At the ML-r2SCAN+rVV10 with HSE06 band edges level, a film of strontium oxide (100) on thorium dioxide (110) shows a valence offset (film less substrate) of 0.39 eV.
At the ML-r2SCAN meta-GGA level, melt-quenched amorphous TiO2–ZrO2–Nb2O5 (66.3 mol% TiO2, 28.4 mol% ZrO2, 5.3 mol% Nb2O5) (remark: a learned potential made the glass) shows a static dielectric constant of 28.4.
According to ML-r2SCAN+rVV10, amorphous Sn88Hf12 oxide (remark: a learned potential made the glass) has a density of 6.91 g/cm³.
According to ML-r2SCAN meta-GGA, Ti12GeTe2O32 (C2) has an electronic permittivity by r2SCAN of 5.58.
At the ML-HSE06 + spin-orbit coupling level, In0.9375Ga0.0625As/In0.25Al0.375Ga0.375As on InP(001) (remark: this method failed a lab check) shows an electron barrier from the first layer into the second of 0.62 eV.
According to ML-r2SCAN+rVV10, Pbam PbZrO3(001) on P63/mmc BN(0001), fit 2 (remark: this method failed a lab check) has a work of separation of 0.44 J/m².
According to ML-HSE06 + spin-orbit coupling, the germanium–SiGe (Ge content 84.375%) heterointerface, strained to InP (001) (remark: this method failed a lab check) has an electron barrier from the first layer into the second of 0.07 eV.
At the ML-r2SCAN meta-GGA level, a neutral F vacancy in Li2CaCeF8 (I-4) (F-rich) shows a defect formation energy of 3.68 eV.
According to ML-HSE06 hybrid DFT, triclinic K2MgSiS4 (No. 2) has an estimated band gap of 4.41 eV.
At the ML-r2SCAN with HSE06 band edges level, a Te-on-Zn antisite in cubic ZnHg3Te4 (No. 215) (growth conditions giving the lowest defect formation energy) (remark: further charges may be stable) shows a formation energy with Fermi level in mid gap of 1.36 eV.
According to ML-r2SCAN meta-GGA, NbSn (Pmmn) has a bulk modulus of 110 GPa.
According to an ML model of the study of adsorption in HSE06 (starting from r2SCAN's structures), the (101) surface of Hf4S (I-42d) has an adsorption energy of H by HSE06 of -1.31 eV.